## Imma Zn<sub>2</sub>SnO<sub>4</sub>(100) [spinel (110)]/R-3m KLaO<sub>2</sub>(10-14) heterojunction
ML-r2SCAN+rVV10 with HSE06 band edges results
valence offset (film less substrate): -0.48 eV